Estimates from a network trained on simulations for materials that may not exist (not simulated directly)

compound; symmetry; method; mean atomic volume [Å³ per atom]
Ba₂₃Ca₈HoO₃₂; P4/mmm; ML-r2SCAN0; 19.4